{"compound": "Ba(110) on MoN(10−11) (δ-MoN structure)", "method": "ML-r2SCAN+rVV10", "remark": "this method failed a lab check", "interfacial work of separation [J/m2]": 2.06}
{"compound": "TiAl(101) on Mo2N(100) (anti-anatase structure)", "method": "ML-r2SCAN+rVV10", "remark": "this method failed a lab check", "interfacial work of separation [J/m2]": 3.79}
{"compound": "Ti2N(110)/Co(0001) interface", "method": "ML-r2SCAN+rVV10", "remark": "this method failed a lab check", "interfacial work of separation [J/m2]": 3.60}
{"compound": "B-terminated ScB2(11−21)/Ag(111) interface", "method": "ML-r2SCAN+rVV10", "remark": "this method failed a lab check", "interfacial work of separation [J/m2]": 2.49}
{"compound": "CuZn(110) on SiO2(001) (α-cristobalite structure)", "method": "ML-r2SCAN+rVV10", "remark": "this method failed a lab check", "interfacial work of separation [J/m2]": 1.56}
{"compound": "NbB(010)/Ga(010) interface", "method": "ML-r2SCAN+rVV10", "remark": "this method failed a lab check", "interfacial work of separation [J/m2]": 3.49}
{"compound": "TiAl(101) on Al-ended Ti2AlN(0001) (211 MAX structure)", "method": "ML-r2SCAN+rVV10", "remark": "this method failed a lab check", "interfacial work of separation [J/m2]": 3.11}
{"compound": "NiGe(210)/Ti(0001) interface", "method": "ML-r2SCAN+rVV10", "remark": "this method failed a lab check", "interfacial work of separation [J/m2]": 3.81}
{"compound": "SrMoO3(110)/CuZn(110) interface", "method": "ML-r2SCAN+rVV10", "remark": "this method failed a lab check", "interfacial work of separation [J/m2]": 1.38}
{"compound": "NbN(001)/Pt(111) interface", "method": "ML-r2SCAN+rVV10", "remark": "this method failed a lab check", "interfacial work of separation [J/m2]": 3.39}
{"compound": "Y2O3(110)/K(110) interface", "method": "ML-r2SCAN+rVV10", "remark": "this method failed a lab check", "interfacial work of separation [J/m2]": 0.48}
{"compound": "RuAl(110) on Ca-ended CaZrO3(010) (orthorhombic perovskite structure)", "method": "ML-r2SCAN+rVV10", "remark": "this method failed a lab check", "interfacial work of separation [J/m2]": 1.22}
{"compound": "VC(001)/In(101) interface", "method": "ML-r2SCAN+rVV10", "remark": "this method failed a lab check", "interfacial work of separation [J/m2]": 1.22}
{"compound": "Ca-terminated CaZrO3(010)/Cr(110) interface", "method": "ML-r2SCAN+rVV10", "remark": "this method failed a lab check", "interfacial work of separation [J/m2]": 1.42}
{"compound": "LiCl(001)/NiAl(110) interface", "method": "ML-r2SCAN+rVV10", "remark": "this method failed a lab check", "interfacial work of separation [J/m2]": 0.25}
{"compound": "Li2SiO3(100)/NiAl(110) interface", "method": "ML-r2SCAN+rVV10", "remark": "this method failed a lab check", "interfacial work of separation [J/m2]": 0.50}
{"compound": "N-terminated Ta2N(0001)/Al3Sc(111) interface", "method": "ML-r2SCAN+rVV10", "remark": "this method failed a lab check", "interfacial work of separation [J/m2]": 2.60}
{"compound": "MoSi-terminated Mo3Si(001)/Os(0001) interface", "method": "ML-r2SCAN+rVV10", "remark": "this method failed a lab check", "interfacial work of separation [J/m2]": 4.77}
{"compound": "BaSO4(100)/Sn(100) interface", "method": "ML-r2SCAN+rVV10", "remark": "this method failed a lab check", "interfacial work of separation [J/m2]": 0.32}
{"compound": "LiAlO2(100)/CuAu(101) interface", "method": "ML-r2SCAN+rVV10", "remark": "this method failed a lab check", "interfacial work of separation [J/m2]": 0.55}
{"compound": "RuO2(101)/Al3Sc(111) interface", "method": "ML-r2SCAN+rVV10", "remark": "this method failed a lab check", "interfacial work of separation [J/m2]": 3.97}
{"compound": "Sr-terminated SrHfO3(010)/Al3Sc(111) interface", "method": "ML-r2SCAN+rVV10", "remark": "this method failed a lab check", "interfacial work of separation [J/m2]": 1.03}
{"compound": "Ti5Si3(10−10)/CoAl(110) interface", "method": "ML-r2SCAN+rVV10", "remark": "this method failed a lab check", "interfacial work of separation [J/m2]": 3.82}
{"compound": "4H-type SiC(11−20)/Pd(001) interface", "method": "ML-r2SCAN+rVV10", "remark": "this method failed a lab check", "interfacial work of separation [J/m2]": 3.54}
{"compound": "MgTiO3(10−14)/CuAu(101) interface", "method": "ML-r2SCAN+rVV10", "remark": "this method failed a lab check", "interfacial work of separation [J/m2]": 0.81}
{"compound": "ThO2(110)/Pd(001) interface", "method": "ML-r2SCAN+rVV10", "remark": "this method failed a lab check", "interfacial work of separation [J/m2]": 1.42}
{"compound": "4H-type SiC(11−20)/Re(0001) interface", "method": "ML-r2SCAN+rVV10", "remark": "this method failed a lab check", "interfacial work of separation [J/m2]": 3.57}
{"compound": "MoO2(010)/Hf(0001) interface", "method": "ML-r2SCAN+rVV10", "remark": "this method failed a lab check", "interfacial work of separation [J/m2]": 4.21}
{"compound": "MoN(0001)/Na(110) interface", "method": "ML-r2SCAN+rVV10", "remark": "this method failed a lab check", "interfacial work of separation [J/m2]": 1.74}
{"compound": "Y-terminated YB2(0001)/AgMg(110) interface", "method": "ML-r2SCAN+rVV10", "remark": "this method failed a lab check", "interfacial work of separation [J/m2]": 2.17}
{"compound": "ZnF2(110)/Pd(001) interface", "method": "ML-r2SCAN+rVV10", "remark": "this method failed a lab check", "interfacial work of separation [J/m2]": 0.78}
{"compound": "Ta-terminated Ta2N(10−11)/Ru(0001) interface", "method": "ML-r2SCAN+rVV10", "remark": "this method failed a lab check", "interfacial work of separation [J/m2]": 5.32}